{"formula": "orthorhombic SrZrO₃ (010)/LaMg₃ (100)", "xc": "ML-r2SCAN+rVV10", "remark": "this method failed a lab check", "ideal work of separation [J/m^2]": 1.84}
{"formula": "ErSb (100)/ZnGa₂O₄ (100)", "xc": "ML-r2SCAN+rVV10", "remark": "this method failed a lab check", "ideal work of separation [J/m^2]": 1.88}
{"formula": "Cmmm Nb5B6(010) on P63mc CdSe(10-10)", "xc": "ML-r2SCAN+rVV10", "remark": "this method failed a lab check", "ideal work of separation [J/m^2]": 2.12}
{"formula": "Pnma BaH2(100) on Immm Nb3B4(101)", "xc": "ML-r2SCAN+rVV10", "remark": "this method failed a lab check", "ideal work of separation [J/m^2]": 2.32}
{"formula": "AlAs (110)/ferroelectric orthorhombic ZrO₂ (110), fit 2", "xc": "ML-r2SCAN+rVV10", "remark": "this method failed a lab check", "ideal work of separation [J/m^2]": 1.36}
{"formula": "Mg₂Ge (111)/Si (110), fit 3", "xc": "ML-r2SCAN+rVV10", "remark": "this method failed a lab check", "ideal work of separation [J/m^2]": 1.21}
{"formula": "Fm-3m Au(100) on F-43m AgI(100), fit 2", "xc": "ML-r2SCAN+rVV10", "remark": "this method failed a lab check", "ideal work of separation [J/m^2]": 0.89}
{"formula": "VB₂ (10-11)/PbTe (100)", "xc": "ML-r2SCAN+rVV10", "remark": "this method failed a lab check", "ideal work of separation [J/m^2]": 0.93}
{"formula": "Ti₂InN (0001)/SiC₂N₄ (110)", "xc": "ML-r2SCAN+rVV10", "remark": "this method failed a lab check", "ideal work of separation [J/m^2]": 2.11}
{"formula": "CdZnTe₂ (100) [zincblende (110)]/BaS (100)", "xc": "ML-r2SCAN+rVV10", "remark": "this method failed a lab check", "ideal work of separation [J/m^2]": 0.35}
{"formula": "R-3m CuGaO2(11-20) on C2/c LaNbO4(22-1)", "xc": "ML-r2SCAN+rVV10", "remark": "this method failed a lab check", "ideal work of separation [J/m^2]": 1.46}
{"formula": "LaTaO₄ (001)/Si (110)", "xc": "ML-r2SCAN+rVV10", "remark": "this method failed a lab check", "ideal work of separation [J/m^2]": 1.40}
{"formula": "CaMg₂As₂ (0001)/Ba₃W₂O₉ (01-12)", "xc": "ML-r2SCAN+rVV10", "remark": "this method failed a lab check", "ideal work of separation [J/m^2]": 0.64}
{"formula": "YbIn (110)/NdHg (100)", "xc": "ML-r2SCAN+rVV10", "remark": "this method failed a lab check", "ideal work of separation [J/m^2]": 2.00}
{"formula": "Sn (100)/YCu₅ (0001)", "xc": "ML-r2SCAN+rVV10", "remark": "this method failed a lab check", "ideal work of separation [J/m^2]": 2.24}
{"formula": "P42/mnm TiO2(110) on Fm-3m RbF(100)", "xc": "ML-r2SCAN+rVV10", "remark": "this method failed a lab check", "ideal work of separation [J/m^2]": 0.40}